Rough figures, taken from calculations and perturbed at random

Calculations on the Si-vacancy pair (SiC–VC) in 4H-SiC (P6_3mc, no. 186) with approximate HSE (remark: Si_C–v_C can rearrange into a lower defect) yield a binding energy (positive if they attract) (Si_C(0) + v_C(-1) → Si_C–v_C(-1)) of 1.64 eV. Calculations on the Si-H pair (Si_Hf–H_i) in monoclinic HfO2 with approximate HSE yield a binding energy (positive if they attract) (Si_Hf(0) + H_i(+1) → Si_Hf–H_i(+1)) of 0.47 eV. With approximate HSE, we obtain for the Au-Bi pair (AuSi–BiSi) in Si a binding energy (positive if they attract) (between neutral defects) of 1.4 eV. With approximate HSE, we obtain for the N-Zr pair (NO–ZrLa) in hexagonal La2O3 (P-3m1, no. 164) (remark: a level of Zr_La(0) may be missing) a binding energy (positive if they attract) (between neutral defects) of 3.42 eV.